Estimates for ideal, clean interfaces

Q: What does ML-estimated r2SCAN+rVV10 give for a film of tetragonal LaOBr(001) on tetragonal BaTiO₃(110)?
A: The work of separation is 0.4 J/m².

Task: estimate the ML-estimated r2SCAN+rVV10 result for a film of tetragonal NbAs(103) on cubic LaPd₃(100).
Answer: work of separation 2.7 J/m²

Task: estimate the ML-estimated r2SCAN+rVV10 result for a film of orthorhombic BiInO₃(010) on cubic Li₂AgSb(110).
Answer: work of separation 0.9 J/m²

Task: estimate the ML-estimated r2SCAN+rVV10 result for R-3m Ti8C5(01-12) on Pnma MoO3(100) (remark: this method failed a lab check: work of separation).
Answer: work of separation 2.7 J/m²

Task: estimate the ML-estimated r2SCAN+rVV10 result for P-421c Pd4Se(100) on P-6m2 WN(0001).
Answer: work of separation 5 J/m²

Task: estimate the ML-estimated r2SCAN+rVV10 result for P-31m SrSb2O6(10-12) on F-43m BN(100).
Answer: work of separation 3 J/m²

Q: What does ML-estimated r2SCAN+rVV10 give for Pm-3m YZn(110) on C2/m AlNbO4(001) (remark: this method failed a lab check: work of separation)?
A: The work of separation is 1.3 J/m².

Q: What does ML-estimated r2SCAN+rVV10 give for a film of hexagonal HfB₂(101̄1) on hexagonal Ti₂InN(0001)?
A: The work of separation is 4.3 J/m².

Task: estimate the ML-estimated r2SCAN+rVV10 result for a film of fcc Au(100) on tetragonal Zr₂Si(001).
Answer: work of separation 4.2 J/m²

Task: estimate the ML-estimated r2SCAN+rVV10 result for a film of rhombohedral MoS₂(0001) on rhombohedral Sb₂TeSe₂(0001).
Answer: work of separation 0.3 J/m²

Task: estimate the ML-estimated r2SCAN+rVV10 result for a film of fcc Cu(100) on tetragonal LaOF(100) (remark: this method failed a lab check: work of separation).
Answer: work of separation 0.7 J/m²

Task: estimate the ML-estimated r2SCAN+rVV10 result for a film of hexagonal YCu₅(0001) on rhombohedral GeSb₂Te₄(0001) (remark: this method failed a lab check: work of separation).
Answer: work of separation 1.4 J/m²

Q: What does ML-estimated r2SCAN+rVV10 give for AgMg(110) bonded to Ca-ended CaZrO₃(010) (remark: this method failed a lab check: a work of adhesion's change between two substrates)?
A: The work of separation is 1 J/m².

Q: What does ML-estimated r2SCAN+rVV10 give for a film of tetragonal SrMoO₄(001) on tetragonal AgIn₅Se₈(001)?
A: The work of separation is 0.3 J/m².

Task: estimate the ML-estimated r2SCAN+rVV10 result for Cc BiScO3(010) on P21/c Ca3WO6(10-1).
Answer: work of separation 2 J/m²

Task: estimate the ML-estimated r2SCAN+rVV10 result for R-3m As(0001) on P63/mcm Zr5Al3C(10-10).
Answer: work of separation 2 J/m²